Neural-network predictions for possibly hypothetical materials (not first-principles results):

We ran ML-r2SCAN+rVV10 on In0.5Ge0.25Te0.15Zn0.1O1.65 glass (remark: a learned potential made the glass) and found that its Young's modulus is 85 GPa.